Approximate values from a learned model for materials that may not exist.

With ML-r²SCAN+rVV10, we obtain for the (111) BaSnTe2 surface (space group I4_1/amd) a surface formation energy of 0.36 J/m2.

Calculations on the (20-1) Na2TiTe3 surface (space group C2/m) with ML-r²SCAN yield a surface formation energy of 0.25 J/m2.

With ML-r²SCAN, we obtain for the (310) Sr2Ir3N9 surface (space group I23) a surface formation energy of 0.75 J/m2.

With ML-r²SCAN, we obtain for the (112) Fe3F4Ga surface (space group P4/mmm) a surface formation energy of 0.31 J/m2.

Calculations on the (120) surface of Ti3Os5Ge2 (space group I4/m) with ML-r²SCAN yield a surface formation energy of 2.77 J/m2.

With ML-r²SCAN+rVV10, we obtain for the (001) Sr4BiSbO surface (space group I4mm) a surface formation energy of 0.53 J/m2.

Calculations on the (121) Y5SiBi4 surface (space group I4/m) with ML-r²SCAN+rVV10 yield a surface formation energy of 0.78 J/m2.

Calculations on the (112) Hf4ScCo18Ag surface (space group P4/mmm) with ML-r²SCAN yield a surface formation energy of 2.24 J/m2.

Calculations on the (110) surface of Na4Li2RhSb4 (space group P4/mnc) with ML-r²SCAN+rVV10 yield a surface formation energy of 0.53 J/m2.

With ML-r²SCAN, we obtain for the (201) Nb6OsAl surface (space group Pm-3) a surface formation energy of 2.67 J/m2.

With ML-r²SCAN, we obtain for the (01-15) CsNiO2 surface (space group R-3m) a surface formation energy of 0.25 J/m2.

Calculations on the (001) TiPd2Te surface (space group P2_1/m) with ML-r²SCAN+rVV10 yield a surface formation energy of 0.46 J/m2.

Calculations on the (101) Ag2Cd7F18 surface (space group P2_1/c) with ML-r²SCAN+rVV10 yield a surface formation energy of 0.66 J/m2.

With ML-r²SCAN, we obtain for the (130) ScZrCrMn6 surface (space group Ibam) a surface formation energy of 1.89 J/m2.

Calculations on the (100) Sc3SiN surface (space group Cmcm) with ML-r²SCAN yield a surface formation energy of 1.66 J/m2.

With ML-r²SCAN+rVV10, we obtain for the (11-23) GdMnCo3Ge surface (space group P6_3mc) a surface formation energy of 2.02 J/m2.

With ML-r²SCAN, we obtain for the (211) Lu2NiO4 surface (space group Pbam) a surface formation energy of 1.37 J/m2.

Calculations on the (110) surface of Ga5As3S3 (space group Pmm2) with ML-r²SCAN+rVV10 yield a surface formation energy of 0.76 J/m2.

Calculations on the (011) AcIr2Ga2 surface (space group P2_1/c) with ML-r²SCAN yield a surface formation energy of 1.30 J/m2.

Calculations on the (0001) Hf3Ta2Ge3 surface (space group P6_3/mcm) with ML-r²SCAN yield a surface formation energy of 2.09 J/m2.

With ML-r²SCAN, we obtain for the (001) Zr16Zn7InAs8 surface (space group P4/nmm) a surface formation energy of 0.93 J/m2.

Calculations on the (001) K3YAc2Se6 surface (space group C2/m) with ML-r²SCAN+rVV10 yield a surface formation energy of 0.52 J/m2.

Calculations on the (40-1) YMg11Ag surface (space group C2/m) with ML-r²SCAN yield a surface formation energy of 0.88 J/m2.

With ML-r²SCAN, we obtain for the (103) YDy3Pd2 surface (space group P4/mmm) a surface formation energy of 1.03 J/m2.